Output of a DFT surrogate for possibly hypothetical materials

| compound | space group | functional | refractive index n |
|---|---|---|---|
| orthorhombic Al₂NO₄Ta | Pnma | ML-r2SCAN, of the electrons alone, at long wavelengths | 2.03 |
| tetragonal H₆N₄W | P4₂/nmc | ML-DFT-r2SCAN | 1.86 |
| monoclinic In₂Pb₃Se₆ | C2/m | ML-r2SCAN, of the electrons alone, at long wavelengths | 3.55 |
| trigonal Cs₃F₂NaO₆P₂ | P3̄m1 | ML-DFT-r2SCAN | 1.538 |
| monoclinic S₄SnSr₂ | P2₁/c | ML-r2SCAN and r2SCAN+rVV10 | 2.24 |
| rhombohedral GeMg₂O₆Ti | R3 | ML-DFT-r2SCAN | 2.05 |
| tetragonal Be₃N₄W | I4̄2m | ML-DFT-HSE06 | 2.35 |
| rhombohedral NiO₁₆S₄Sc₂ | R3 | ML-r2SCAN+U and HSE06 | 1.597 |
| orthorhombic HfMg₂S₄ | Cmmm | ML-DFT-HSE06 | 2.34 |
| triclinic CaO₅PSn | P1 | ML-r2SCAN+U and HSE06 | 1.81 |
| triclinic BS₃SeTlZn | P1 | ML-DFT-r2SCAN | 2.65 |
| rhombohedral HoKSe₂ | R3̄m | ML-DFT-HSE06 | 2.21 |
| Ni3(FeO3)2 | Pnnm | ML-r2SCAN+U and HSE06 | 2.31 |
| orthorhombic Cl₂₄Cs₆Rh₂Te₁₂W₃ | P2₁2₁2 | ML-DFT-HSE06 | 2.13 |
| hexagonal Ba₃C₄O₅₀Sn₁₅Ta₆ | P6̄2m | ML-DFT-r2SCAN | 2.03 |
| rhombohedral CsO₄RbSe | R3̄m | ML-r2SCANh, of the electrons alone, at long wavelengths | 1.535 |
| monoclinic InO₅SrV | C2/c | ML-DFT-HSE06 | 1.90 |
| chalcopyrite BeP₂Si | - | ML-DFT-HSE06 | 2.88 |
| SrCdCoPdF12 | C2 | ML-r2SCAN+U and HSE06 | 1.646 |
| PbTiTeO6 | P312 | ML-r2SCAN+U and HSE06 | 2.10 |
| orthorhombic GaNaO₄Zr | Pmc2₁ | ML-DFT-r2SCAN | 1.96 |
| monoclinic InO₄Sb | P2/c | ML-r2SCANh, of the electrons alone, at long wavelengths | 2.00 |
| orthorhombic Ca₂ClO₄V | Pbcm | ML-DFT-r2SCAN | 1.83 |
| monoclinic RbSb | P2₁/c | ML-DFT-HSE06 | 2.58 |